{"compound": "In₀.₁₁Ge₀.₅₄Se₀.₃₅ glass", "method": "ML-r2SCAN+rVV10", "remark": "a learned potential made the glass", "mean bond length ⟨d⟩ [Å]": 2.542}